Surrogate-model predictions

We ran surrogate hybrid DFT (HSE06) on the La$_\text{Hf}$–Mn$_\text{i}$ complex in orthorhombic HfO$_{2}$ (hafnium(IV) oxide) [Pca2$_{1}$, no. 29] and found that its association energy for La$_\text{Hf}^{-1}$ + Mn$_\text{i}^{+1}$ ⇌ (La$_\text{Hf}$–Mn$_\text{i}$)$^{0}$ (> 0 is attractive) is 0.49 eV. We ran ML-hybrid DFT (HSE06) on the C$_\text{Si}$–Ga$_\text{Si}$ complex in zincblende SiGe (ordered alloy structure) and found that its association energy for C$_\text{Si}^{0}$ + Ga$_\text{Si}^{-1}$ ⇌ (C$_\text{Si}$–Ga$_\text{Si}$)$^{-1}$ (> 0 is attractive) is 0.09 eV. We ran estimated hybrid DFT (HSE06) on the As$_\text{Ge}$–Mg$_\text{Ge}$ complex in argutite (germanium(IV) oxide) and found that its association energy for Fermi level at the valence band maximum (> 0 is attractive) is 0.26 eV. When the Cl$_\text{i}$–H$_\text{i}$ complex in c-boron nitride is calculated with ML-predicted hybrid DFT (HSE06), the association energy for Cl$_\text{i}^{0}$ + H$_\text{i}^{+1}$ ⇌ (Cl$_\text{i}$–H$_\text{i}$)$^{+1}$ (> 0 is attractive) is 1.35 eV. We ran ML-hybrid DFT (HSE06) on the Si$_\text{Te}$–Zn$_\text{Cd}$ complex in zincblende cadmium(II) telluride [F$\bar{4}$3m, no. 216] and found that its association energy for neutral defects (> 0 is attractive) is 0.23 eV. We ran surrogate hybrid DFT (HSE06) on the C$_\text{i}$–H$_\text{i}$ complex in cubic gallium monoarsenide and found that its association energy for Fermi level at the valence band maximum (> 0 is attractive) is 1.09 eV. When P on N's site next to interstitial Cu in wurtzite GaN [P63mc] is calculated with ML-predicted hybrid DFT (HSE06), the association energy for neutral defects (> 0 is attractive) is 0.31 eV. When the B$_\text{Si}$–W$_\text{Si}$ complex in tetragonal HfSiO$_{4}$ (hafnium(IV) silicate) [I4$_{1}$/amd, no. 141] is calculated with estimated hybrid DFT (HSE06), the association energy for B$_\text{Si}^{-1}$ + W$_\text{Si}^{0}$ ⇌ (B$_\text{Si}$–W$_\text{Si}$)$^{-1}$ (> 0 is attractive) is 0.11 eV. When the Ti$_\text{In}$–Mn$_\text{i}$ complex in bixbyite diindium trioxide is calculated with ML-estimated hybrid DFT (HSE06), the association energy for neutral defects (> 0 is attractive) is 0.17 eV. When the Al$_\text{Zn}$–Zr$_\text{Zn}$ complex in B4 zinc monoxide is calculated with estimated hybrid DFT (HSE06), the association energy for Al$_\text{Zn}^{+1}$ + Zr$_\text{Zn}^{+2}$ ⇌ (Al$_\text{Zn}$–Zr$_\text{Zn}$)$^{+3}$ (> 0 is attractive) is -0.87 eV. We ran ML-predicted hybrid DFT (HSE06) on the P$_\text{Si}$–Si$_\text{i}$ complex in diamond cubic elemental silicon and found that its association energy for P$_\text{Si}^{+1}$ + Si$_\text{i}^{-1}$ + e⁻ ⇌ (P$_\text{Si}$–Si$_\text{i}$)$^{-1}$ (> 0 is attractive) is 1.51 eV. When C on Sn's site next to a vacancy of O in α-SnO [P4/nmm] is calculated with ML-predicted hybrid DFT (HSE06), the association energy for C$_\text{Sn}^{0}$ + Va$_\text{O}^{0}$ ⇌ (C$_\text{Sn}$–Va$_\text{O}$)$^{0}$ (> 0 is attractive) is 0.57 eV. When the Va$_\text{In}$–Fe$_\text{i}$ complex in ZB indium monophosphide is calculated with ML-estimated hybrid DFT (HSE06), the association energy for Fermi level at the valence band maximum (> 0 is attractive) is 1.44 eV. When the Ge$_\text{La}$–Lu$_\text{La}$ complex in A-type lanthanum sesquioxide is calculated with ML-hybrid DFT (HSE06), the association energy for neutral defects (> 0 is attractive) is 0.08 eV. When the Be$_\text{i}$–N$_\text{i}$ complex in 4H-carborundum is calculated with ML-predicted hybrid DFT (HSE06), the association energy for Fermi level at the conduction band minimum (> 0 is attractive) is 1.54 eV. When the C$_\text{O}$–Nb$_\text{Ti}$ complex in rutile titanium(IV) oxide is calculated with estimated hybrid DFT (HSE06), the association energy for C$_\text{O}^{-2}$ + Nb$_\text{Ti}^{+1}$ ⇌ (C$_\text{O}$–Nb$_\text{Ti}$)$^{-1}$ (> 0 is attractive) is 0.3 eV.